Neural-network predictions for materials that may not exist.

Crystal	Space group	Functional	Remark	Result
Pca21 ZrO2(100) on Cm ScAl3N4(010) [wurtzite (11-20)]	-	ML-r2SCAN+rVV10	this method failed a lab check	work of separation 3.07 J m⁻²
LiGeAsTe	#160	ML-r²SCAN	-	electrical resistivity at 300 K 66 μΩ cm
V24H26N2O2Si2	#2	ML-HSE06	-	predicted energy gap 0.60 eV
SrPdTiAs2	#129	ML-r²SCAN	-	rigidity modulus 33.6 GPa
LaSeI	#59	ML-r²SCAN	-	rigidity modulus 7.5 GPa
RbCdCl3	Pnma	ML-r2SCAN+rVV10	without LO-TO splitting	ω_max(Γ) 263 cm^-1
Ca4In15Bi5As16	#123	ML-HSE06	-	predicted energy gap 0.00 eV
Pm-3m SrHg(110) on Fm-3m BaSe(100)	-	ML-r2SCAN+rVV10	this method failed a lab check	work of separation 0.59 J m⁻²